Rough figures, taken from calculations and perturbed at random.

In the approximate DFT (r2SCAN) description of Te substituting for Ge or Si at the Si0.5Ge0.5/Si(111) heterointerface (1.95×10¹⁴/cm²) (remark: the alloy is an ordered stand-in), the energy relative to the main interface site (in place of Si, in the sixth atomic layer of Si) is about 0.05 eV.
The approximate r²SCAN with HSE06 band edges hole barrier for a film of nickel arsenide on germanium(001) (remark: this method failed its lab check) is 0.04 eV.
Q: What is the approximate PBE0 transition level above valence band (0/-2) for an O-on-N antisite adjacent to an Al dopant on a Si site in Si2N2O (Cmc21) (remark: the host may rearrange around Al_Si–O_N(-2))? A: about 5.57 eV.
The value we adopt for the approximate DFT (r2SCAN) segregation energy (from the interior of Si0.75Ge0.25) of Li as an interstitial at the interface of Si on Si0.75Ge0.25(001) (1.66×10¹⁴ per cm²) (remark: the alloy is an ordered stand-in) is 0.05 eV.
The approximate r²SCAN (VASP, unrelaxed, k points: 4) data give the shift of the electron barrier for arsenic replacing silicon at site 2 (surrounded by 2 Mo and 3 Si) in atomic plane 1 of sample 1 of an amorphous Mo0.33Si0.67 contact on silicon as -0.02 eV.
